Values estimated by a neural network for real and hypothetical materials (not first-principles results):

- cubic BeLi2Cl4 [No. 227]: ML-DFT (r2SCAN) shear modulus of elasticity 20.2 GPa
- tetragonal CrBe11O12 [No. 131]: ML-r²SCAN+U (remark: without LO-TO splitting) highest optical phonon frequency at Γ 1026 cm-1
- monoclinic PtCa2N2(010) [No. 6]: ML-DFT (r2SCAN) surface energy γ 1.06 J m⁻²
- C (111) (diamond structure)/Be (0001) interface: ML-r²SCAN+rVV10 (remark: this method failed a lab check) work of separation 1.08 J m⁻²